crystal  space group  method  ZPVE [meV per atom]
Li2Sc5Ag3Se10  R3  ML-r2SCAN+rVV10  28.0
ZnC2N4H2  Pnnm  ML-r2SCAN  157
BaSrW2O8  P-1  ML-r2SCAN  65.3
strontium hydride chloride  P4/nmm  ML-r2SCAN  71.8
Rb2PaF6  P-3m1  ML-r2SCAN  33.5
Ni2FeO3  Cc  ML-r2SCAN+U  60.0
Al3O3N  Pnma  ML-r2SCAN  94
MnCoTiSe4  Cm  ML-r2SCAN  28.2
L12 PtCo3  -  ML-r2SCAN  33.6
LaSm4B3O12  C2/c  ML-r2SCAN  82
W5Ru6  P63/mcm  ML-r2SCAN  30.0
AuSbO4  C2/c  ML-r2SCAN  70.9
BaCa2As2  P-3m1  ML-r2SCAN+rVV10  25.2
CaNi2Sc2  I4/mmm  ML-r2SCAN  29.8
C14H14Cu2Br2N4  P-1  ML-r2SCAN+rVV10  204
Sc2Al8BRh5  Imm2  ML-r2SCAN  46.2